# Learned estimates of DFT results for materials that may not exist (not calculations)

non-crystalline B55C16N29 (ρ = 1.821 g/cm³)
functional: ML-r2SCAN+rVV10
remark: a learned potential made the glass
Young's modulus: 152 GPa

amorphous Si61Ba28La11 oxide
functional: ML-r2SCAN+rVV10
remark: a learned potential made the glass
Young's modulus: 58 GPa

amorphous Fe20Nb60B20
functional: ML-r2SCAN
remark: a learned potential made the glass; the modulus is about 15% above a fully relaxed glass's
Young's modulus: 150 GPa

amorphous Si93C7 oxynitride with 84% N
functional: ML-r2SCAN+rVV10
remark: a learned potential made the glass
Young's modulus: 235 GPa